These calculated values have been blurred a little, so none is exact.

The approximate r2SCAN migration barrier (in all three dimensions) for Br_i migration in rhombohedral lanthanum aluminate (+1 charge state) is about 1.73 eV.
The approximate HSE06 data give the migration barrier (along [0 1 0]) for diffusion of the S_O-V_O complex in β-gallium oxide (+2 charge state) as 1.78 eV.
Checked the approximate HSE06 migration barrier (along [0 0 1]) for Sn_i migration in β-silicon nitride (neutral) and got about 0.17 eV.
In this work, the migration barrier (along [0 0 1]) for C_i migration in monoclinic hafnium oxide (+4 charge state) at the approximate r2SCAN level is 1.4 eV.
Estimated migration barrier (in all three dimensions) for Fe_i migration in rock-salt magnesium oxide (+2 charge state, unpaired electrons: 4) (approximate HSE06): about 0.0 eV.
For Co_i migration in zinc-blende boron nitride (neutral, unpaired electrons: 1), approximate r2SCAN gives the migration barrier (in all three dimensions) as 1.2 eV.
In approximate r2SCAN, the migration barrier (within the (0 0 1) plane) associated with In_i migration in rhombohedral lithium tantalate (+3 charge state) is about 3.38 eV.
For diffusion of the N_O-V_O complex in wurtzite zinc oxide (+1 charge state), we find the approximate HSE06 migration barrier (within the (0 0 1) plane) to be about 1.34 eV.
Our approximate HSE06 estimate of the migration barrier (within the (0 0 1) plane) for Sn_i migration in rhombohedral yttrium oxyfluoride (+4 charge state) (remark: The r2SCAN search in the smaller supercell gave a path whose top lies 0.7 eV above this path's highest saddle in that same cell; In r2SCAN a form with the displaced host atom further from the guest, or the host further rearranged, lies up to 0.1 eV below the lowest compact form; In r2SCAN the search met a form with two or more host atoms on other elements' sites, 3.7 eV under the path's top; The r2SCAN search in 96 sites also met a path whose top is at only about 2.3 eV; The lowest form's or the saddle's largest moves, in the smaller cell and then in HSE06, add up to over 0.8 Å, so HSE06's value is less sure) is 3.19 eV.
For the migration barrier (in all three dimensions) for Ar_i migration in bixbyite yttrium oxide (neutral), the approximate HSE06 value is about 1.51 eV.
As for diffusion of the Ga_Ti-V_Ti complex in C54 titanium disilicide, the migration barrier (along [1 0 -1]) with approximate r2SCAN comes out at 3.5 eV.
With exchange and correlation described by approximate HSE06, the migration barrier (along [0 0 1]) for Al_i migration in α-quartz silica (+1 charge state) is 1.57 eV.
